Surrogate-model predictions

1. tetragonal FePt(001) on top of cubic LaMg2(100): ML-r²SCAN+rVV10 work of separation 3.5 J/m2
2. monoclinic TaTe2(20-1) on top of tetragonal TiSb2(112): ML-r²SCAN+rVV10 work of separation 0.6 J/m2